At the ML-HSE06 level, amorphous Si51Sr39La10 oxide (remark: a learned potential made the glass) shows a predicted E_g (with band tails) of 5.45 eV.
At the ML-HSE06 level, a-Si₀.₆Al₀.₄O₁.₂₆N₀.₃₆ (remark: a learned potential made the glass) shows a predicted E_g (with band tails) of 4.73 eV.
According to ML-r²SCAN, amorphous Si54Y34La12 oxide (remark: a learned potential made the glass) has a predicted E_g (with band tails) of 4.60 eV.
According to ML-HSE06, a-SiO₂-SrO (molar ratio 79:21) (remark: a learned potential made the glass) has a predicted E_g (with band tails) of 5.42 eV.
According to ML-HSE06, a-Te₄₃Ge₂₂Si₁₆As₁₀Se₉ (remark: a learned potential made the glass) has a predicted bandgap energy with band tails omitted of 1.54 eV.
According to ML-r²SCAN+D3, a-Sb₈₅Si₁₀As₅ (remark: a learned potential made the glass) has a predicted bandgap energy with band tails omitted of 1.10 eV.
At the ML-HSE06 level, a-SiO₂-La₂O₃ (molar ratio 91.9:8.1) (remark: a learned potential made the glass) shows a predicted E_g (with band tails) of 5.90 eV.
At the ML-r²SCAN level, a-SiO₂-La₂O₃-Y₂O₃ (molar ratio 79.5:10.8:9.6) (remark: a learned potential made the glass) shows a predicted E_g (with band tails) of 4.59 eV.
At the ML-HSE06 level, a-Al₂O₃-SrO-SiO₂ (molar ratio 30.7:56.2:13.1) (remark: a learned potential made the glass) shows a predicted E_g (with band tails) of 4.85 eV.
At the ML-HSE06 level, amorphous Si29S71 (remark: a learned potential made the glass) shows a predicted bandgap energy with band tails omitted of 3.86 eV.
At the ML-r²SCAN level, a-SiO₂-SrO-Y₂O₃ (molar ratio 83.3:12.5:4.2) (remark: a learned potential made the glass) shows a predicted E_g (with band tails) of 4.57 eV.
According to ML-HSE06, a-La₂O₃-SiO₂ (molar ratio 50.4:49.6) (remark: a learned potential made the glass) has a predicted E_g (with band tails) of 5.39 eV.
According to ML-HSE06, amorphous Al55Sb45 oxide (remark: a learned potential made the glass) has a predicted E_g (with band tails) of 4.02 eV.
According to ML-HSE06, amorphous Ge39As12Se49 (remark: a learned potential made the glass) has a predicted bandgap energy with band tails omitted of 1.86 eV.
At the ML-r²SCAN+D3 level, a-Se₅₅Si₃₅Sb₆Ge₄ (remark: a learned potential made the glass) shows a predicted bandgap energy with band tails omitted of 1.92 eV.
According to ML-r²SCAN, a-SrO-SiO₂-Al₂O₃-TiO₂ (molar ratio 47.6:36:5.8:10.6) (remark: a learned potential made the glass) has a predicted E_g (with band tails) of 3.73 eV.
According to ML-HSE06, a-S₈₀As₁₈Ge₂ (remark: a learned potential made the glass) has a predicted bandgap energy with band tails omitted of 2.94 eV.
At the ML-HSE06 level, amorphous Si82Y18 oxynitride with 18% N (remark: a learned potential made the glass) shows a predicted E_g (with band tails) of 4.84 eV.
At the ML-HSE06 level, a-Se₆₈Sb₁₇Ge₈As₇ (remark: a learned potential made the glass) shows a predicted bandgap energy with band tails omitted of 1.96 eV.
At the ML-r²SCAN+D3 level, a-Se₅₅Ge₂₁As₁₉Si₅ (remark: a learned potential made the glass) shows a predicted bandgap energy with band tails omitted of 1.65 eV.
According to ML-HSE06, a-SiO₂-Al₂O₃-SrO (molar ratio 72.8:15.6:11.6) (remark: a learned potential made the glass) has a predicted E_g (with band tails) of 5.67 eV.
According to ML-HSE06, amorphous Si65Sr30Al5 oxide (remark: a learned potential made the glass) has a predicted E_g (with band tails) of 5.41 eV.
According to ML-HSE06, a-Te₄₈Sb₃₁Se₂₁ (remark: a learned potential made the glass) has a predicted bandgap energy with band tails omitted of 1.25 eV.
At the ML-r²SCAN+D3 level, a-Ge₁₀Si₁₀Te₈₀ (remark: a learned potential made the glass) shows a predicted bandgap energy with band tails omitted of 1.00 eV.